Estimates, from a fitted model

Columns: ML-estimated a lattice parameter [Å]; ML-estimated volume per atom [Å³]; ML-estimated bulk modulus [GPa]
Cd2P2C6Cl9 [P-43m] | 10.6, 26, 9.0
CeNa8O6 [R-3] | 6.9, 14.2, 57
SrCo1.66Ni0.34As2 [I4/mmm] | 3.99, 18.3, 66
Pb2Fe2O7 [Fd-3m] | 8.5, 11.6, 181
KPbCO3F [P-6m2] | 5.29, 16.2, 39.9
Ho12Fe1.19In3.81 [I4/mmm] | 9.7, 27, 57
ZnCo1.588Si0.6As1.4Pd0.302 [I4/mmm] | 6.26, 14.1, 129
Ta5Ge4 [P41212] | 7.6, 16.5, 196
GaAl4Pr [P6/mmm] | 4.96, 19.9, 77
HgS2 [Pa-3] | 6.4, 22, 55
W2Cr2O7 [Fd-3m] | 6.6, 10.5, 213
AlLaSb [P6_3mc] | 4.58, 28, 63
Rh5Ce [P6/mmm] | 5.07, 16.7, 188
Mn4YSe8 [I4/mmm] | 7.1, 22, 52
K0.16Sr0.84Fe2As2 [I4/mmm] | 3.94, 19.5, 62
Fe4Cd3C3SO12 [P-43n] | 8.9, 12.8, 94
AuCd2In [F-43m] | 7.3, 21, 71
elpasolite FeKCs2F6 | 9.3, 18.5, 37.3
Lu2Ce2O7 [Fd-3m] | 7.3, 13.8, 166
quadruple perovskite Ru4Cu3SrO12 | 7.2, 10.4, 223
MnI2C8H8N4 [I4/mmm] | 8.8, 14.5, 13.3
TmGa2Ni10 [P4/nmm] | 5.60, 12.3, 170
Al5Ni4Si10 [P4/mbm] | 6.11, 14.5, 126
ZrAlNi1.98Pd0.02 [Fm-3m] | 6.29, 14.3, 148